Estimates, from a fitted model

For each compound: ML-estimated band gap [electron volts]; ML-estimated thermal conductivity [W/(m K)]; ML-estimated energy of formation [eV/atom]
Na2Ge(AsSe3)2 = 1.76, 0.77, -0.52
ZrB66 = 1.11, 58, -0.10
CsTmS4 = 2.52, 1.14, -1.46
YBiSe2O = 0.75, 1.50, -1.75
As0.8GaSb0.2 = 0.96, 11.6, -0.36
Ba2SiSe2S2 (P21/m, No. 11) = 3.42, 0.95, -1.83
RbSc(SO3)2 = 5.47, 1.96, -2.22
La2Be1.96Zn0.04Se2O3 = 3.30, 2.89, -2.78
VCl2.9S0.1 = 1.83, 1.60, -1.47
NaLi0.96Cu0.04ZnS2 = 3.12, 1.98, -1.24
NaO6ScTe2 = 4.21, 1.54, -2.00
ZrNi0.05Ir0.95Sb = 1.77, 7.5, -1.02
Ga6Sn2Se10S3 = 2.16, 1.18, -0.70
Se0.98Sb0.028Bi0.012S0.06Pb0.98 = 0.27, 1.13, -0.47
CaCe2S3.92Te0.08 = 2.20, 1.33, -2.43
Mn4As2Br3 = 2.16, 1.71, -0.74
K2Hg3Se4 = 1.86, 0.427, -0.67
CsYbMg0.03Zn0.97S3 (Cmcm, No. 63) = 2.64, 1.30, -1.72
TmHMoO5 = 3.39, 1.92, -2.50
Mn0.15Mg0.85O = 4.97, 8.7, -2.94
H0.46Cr0.3V0.7O2 = 1.27, 3.27, -2.21
Dy0.8Tb0.2AgTe2 = 1.10, 0.63, -1.03
K2PtGe2Se6 = 1.63, 0.80, -0.71
Zn1.1Ga1.8Ge0.1O1.2Se2.8 = 2.69, 2.32, -1.13
Cd0.99Cu0.01S = 2.41, 10.8, -0.77
Mg2.96Hg0.04Te2Se = 3.13, 2.98, -1.18
Sn0.98Co0.02O2 = 3.74, 68, -1.98
Mo0.5W0.5O3 = 2.62, 4.70, -2.06
K2PdI6 = 1.11, 0.69, -0.83
(CH4)2PdF4 = 4.66, 1.68, -0.95
CsSiBiSe4 = 1.61, 0.446, -0.74
GePbSe3 = 1.56, 0.64, -0.41